Estimated by a model fitted to DFT

Formula & Space group & Case & Theory & Remark & Result \\
\hline
germanium & - & 1NN complex of Al occupying one Ge site with Na at an interstitial site & ML-HSE06 & - & binding energy associated with Al_Ge(-1) + Na_i(+1) → Al_Ge–Na_i(0) 0.38 eV \\
fluorite CaF2 & - & Mn at a Ca site beside Al on the Ca site & surrogate HSE06 & - & binding energy of the neutral pair 2.18 eV \\
α-Al2O3 & - & Ca on the Al sublattice immediately neighbouring one Cr atom in an interstitial position & ML-estimated HSE06 & - & binding energy (positive if they attract) (Ca_Al(-1) + Cr_i(0) → Ca_Al–Cr_i(-1)) 0.37 eV \\
wurtzite AlN & - & single Sc atom replacing Al directly beside the Na interstitial & ML-predicted HSE06 & - & binding energy (positive if they attract) (Fermi level at the valence band's top) 0.17 eV \\
h-BN & P63/mmc & interstitial H and Ge substituting for B side by side & ML-HSE06 & - & binding energy with pair and constituents neutral 3.81 eV \\
zinc-blende InP & F-43m & yttrium at an indium site beside yttrium on the indium site & ML-estimated HSE06 & - & equilibrium binding energy at the valence band's top -0.07 eV \\
sinoite (Si2N2O) & - & one Nb atom in place of a host Si atom with one Se atom in place of a host O atom as its nearest neighbour & ML-estimated HSE06 & shallow levels aren't counted & ε(+2/+1) referenced to the valence band edge 0.28 eV \\
Hf0.5Zr0.5O2 in hafnia's polar orthorhombic form, with Hf and Zr in alternate (001) planes & - & one Ga atom in place of a host Hf atom paired with the H_i defect at nearest-neighbour distance & ML-HSE06 & - & reaction energy gain for Ga_Hf(0) + H_i(+1) → Ga_Hf–H_i(+1) 0.31 eV \\
wurtzite GaN & P63mc & complex of substitutional fluorine on the nitrogen sublattice and a tin atom occupying a gallium site & ML-HSE06 & - & binding energy (positive if they attract) (F_N(+2) + Sn_Ga(+1) → F_N–Sn_Ga(+3)) -1.38 eV \\
GaP & - & C(P) diffusing via V(P) in the 0 charge state, zinc-blende & ML-estimated r2SCAN & - & migration energy 2.66 eV \\
3C-SiC & F-43m & nearest-neighbor pair of a missing carbon atom and a Ge_Si substitution & ML-predicted HSE06 & shallow levels aren't counted & E(+1/0) − E_VBM 1.85 eV \\
polar orthorhombic HfO2 & Pca21 & Ca occupying one Hf site with substitutional Sr on the Hf site as its nearest neighbour & estimated HSE06 & - & pair binding energy (Ca_Hf(0) + Sr_Hf(0) → Ca_Hf–Sr_Hf(0)) 0.94 eV \\
crystalline InGaZnO4, with Ga and Zn ordered in rows & - & W substituting for In in the first coordination shell of the Ag_Zn substitutional defect & ML-HSE06 & - & binding energy (Fermi level at the valence band's top) -0.17 eV \\
C & Fd-3m & Ga_C–V_C complex [0], diamond-cubic & ML-predicted r2SCAN & - & hopping barrier for long-range diffusion 8.79 eV \\
zincite (ZnO) & - & C occupying one O site next to the C_Zn substitutional defect & ML-HSE06 & - & binding energy for E_F pinned at mid-gap 2.3 eV \\
monoclinic ZrO2 & - & Be on Zr's site next to Ti on Zr's site & estimated HSE06 & shallow levels aren't counted & E_C − ε(+1/0) 4.5 eV \\